Compound  Symmetry  Theory  Density [g/cm³]
Ba2TbSbO6  Fm-3m  ML-r2SCAN meta-GGA  7.17